The following values are all machine-learning estimates of the named functional's results, rather than calculations or measurements. Some random noise has been added.

The entry for an aluminum interstitial defect adjacent to a substitutional indium dopant in Ge records the ML-estimated DFT-HSE06 E_b (neutral pair from neutral constituents, energy released on pairing) as 1.5 eV.
ML-estimated DFT-HSE06 puts the binding energy for neutral defects (energy cost of separating the pair) for a substitutional scandium atom adjacent to a platinum interstitial in Si at 3.2 eV.
Estimated vacancy-dopant cluster binding energy (amount by which the neutral cluster lies below all its isolated neutral parts) for a vacant site bordered by three Te and one Zn in substitutional positions in Si (ML-estimated DFT-HSE06): about 10.48 eV.
ML-estimated DFT-HSE06 predicts the stepwise interstitial binding energy for an extra W atom between lattice sites attached to the Se4V complex in germanium (Ge) (remark: all defects neutral) to be 1.8 eV.
Note that the ML-estimated DFT-HSE06 binding energy Eb for neutral defects (energy released on pairing) for C on a lattice site neighboring Fe on a lattice site in Si-I is 0.4 eV.
System: the Zn interstitial held at a cluster of three S substituted next to a vacancy in Ge (remark: all defects neutral); functional: ML-estimated DFT-HSE06; stepwise interstitial binding energy: about 2.52 eV.
Here the total binding energy for a dopant-vacancy complex of composition N2SbV in diamond cubic Si (Fd-3m) (remark: all defects neutral) is given by ML-estimated DFT-HSE06 as about 6.4 eV.
The ML-estimated DFT-HSE06 number for the E_bind (neutral pair from neutral constituents, positive if bound) of Be on Si's site next to S on Ge's site in zinc-blende SiGe (F-43m, an ordered alloy) is 2.2 eV.
The binding energy (positive if they attract) (between neutral defects) for Cu on Si's site next to interstitial vanadium in zinc-blende SiGe (F-43m, an ordered alloy), according to ML-estimated DFT-HSE06, is 2.29 eV.
